Predictions of a model fitted to DFT for possibly hypothetical materials:

With ML-r²SCAN, we obtain for the triclinic BaZnAs2O7(010) surface (No. 2) a predicted gap at face of 3.70 eV.